Estimates, from a fitted model

# ML-estimated electrical resistivity [μΩ cm]; ML-estimated hardness [GPa]; ML-estimated highest phonon frequency [cm⁻¹]; ML-estimated energy of formation [eV/atom]
LaMn2B2 | 139 8.5 610 -0.39
Hf0.8Nb0.2Ga2 | 40.5 4.27 240 -0.48
Ni$_{3}$Se | 74 2.98 290 -0.20
Cr$_{2}$Ge$_{2}$Sm | 154 4.67 270 -0.50
Ho2Ni12As7 | 136 5.6 290 -0.58
MnRh2 | 20.6 3.07 240 -0.23
Cr$_{6}$Cu$_{8}$Lu [R$\bar{3}$] | 33.9 5.1 300 0.05
AsTePt [F-43m] | 71 6.3 220 -0.41
As$_{2}$EuV$_{2}$ | 266 4.60 270 -0.87
Ge$_{2}$Na$_{2}$Pr | 64 2.94 250 -0.50
Cr$_{0.9}$Fe$_{1.1}$As | 278 6.0 320 -0.22
Fe$_{2}$Ge$_{4}$HoZr | 171 6.1 300 -0.57
CaCu1.84Ni0.02P2 [I4/mmm] | 42.9 3.94 380 -0.67
CoErGe | 169 5.8 260 -0.71
Hg$_{7}$K$_{2}$La$_{7}$Mo$_{3}$ | 210 1.63 190 -0.28
Mn$_{8}$Sb$_{7}$Sn$_{12}$Yb$_{21}$ | 189 3.16 210 -0.72
CeNi$_{2}$Sn [Fm$\bar{3}$m] | 98 4.32 210 -0.53
Bi$_{11}$Li$_{4}$ | 48.0 0.62 180 -0.21
SbP | 82 2.39 310 -0.04
CePt4In | 113 5.3 230 -0.82
B$_{2}$OPrRh$_{2}$ | 92 12.1 870 -1.25
Ti2MgC | 32.4 4.68 620 -0.54
La$_{0.01}$Ti$_{0.99}$Si$_{2}$ | 17.9 9.5 430 -0.58
PdSiV | 196 6.3 400 -0.55
Al1.9P0.1Au | 21.0 6.1 330 -0.39
B$_{2}$CHoPd$_{2}$ | 92 8.4 1200 -0.55
GeSc$_{2}$ | 117 5.7 280 -0.88
Rh$_{17}$Se$_{15}$ [Pm$\bar{3}$m] | 122 4.01 240 -0.38
CoC$_{0.4916}$O$_{0.4724}$ [Fm$\bar{3}$m] | 103 9.3 730 -0.33
Au$_{2}$Ga$_{2}$Se | 67 1.79 200 -0.28
SrMg2Ge2 | 72 3.93 280 -0.50
B$_{4}$CeTa | 47.2 22.3 870 -0.76